| formula | method | interface energy [J/m²] |
|---|---|---|
| HfPt3/Ge (001) | ML-r2SCAN meta-GGA | 0.97 |
| PtPb4/GaSb (110) | ML-r2SCAN meta-GGA | 0.47 |
| Mo/6H-SiC (000-1) | ML-r2SCAN meta-GGA | 1.83 |
| YCu2/In2AsP (001) | ML-r2SCAN meta-GGA | -1.07 |
| TaGe2/α-Ga2O3 (11-20) | ML-r2SCAN meta-GGA | 0.60 |
| Dy/ZnO (0001) | ML-r2SCAN meta-GGA | -7.10 |
| CuTe/GaAs (110) | ML-r2SCAN meta-GGA | 0.56 |
| LaZn5/H-terminated diamond (110) | ML-r2SCAN meta-GGA | 0.04 |